Estimates, from a fitted model

Columns: ML-estimated mean atomic volume [Å^3]; ML-estimated thermal conductivity [W/(cm K)]
AgYb(WO4)2 = 12.60 0.0254
Ca2Fe2H2OF10 = 11.99 0.0232
Sr5Re3BrO15 = 15.49 0.0148
Fe2Ni(VO4)2 (space group P21/c, monoclinic) = 11.14 0.0350
K2Te2Pt = 32.2 0.0121
ZrBi2 (space group P6/mmm, hexagonal) = 26.2 0.112
NbAu3 (space group Pm-3m, cubic) = 16.81 0.367
Sr2NdMoO6 = 14.41 0.0174
KAgCl2 (potassium dichloroargentate) = 25.4 0.0089
K2ZnFeC6O6 = 14.87 0.0244
CaCo4Te4Br2O12 (space group C2/c, monoclinic) = 16.12 0.0145
HC4Se2N2Cl = 16.48 0.0225
PrGeP = 22.2 0.076
BaPdO3 = 14.45 0.0378
SrAsH7C3NO5 = 10.50 0.0118
Ca0.1Ir0.9 = 15.03 0.54
Sr3NbZrAl2N7 = 13.99 0.0228
KLi2Si12B3O30 (space group P6/mcc, hexagonal) = 12.31 0.0262
EuGa7 = 20.1 0.103
PbC16S6N2 = 16.97 0.0389
InBS3 = 20.0 0.0224
H7B2BrO2 = 10.54 0.0151
NbCuTe3 = 26.2 0.0161
Cs2MgBr4 = 37.7 0.0051
Sc3SnSi = 21.0 0.096
H2PbCOBr = 16.39 0.0096
Li3FeF6 (lithium hexafluoroferrate) = 10.23 0.0329
BaCo2Se3 = 23.5 0.0137
Gd3CN (space group Pm-3m) = 19.37 0.064
Al2Ag2Bi2O3Cl8 = 23.4 0.0053
CrYb2Se4 = 24.1 0.0123
SmH2FO2 = 10.23 0.0184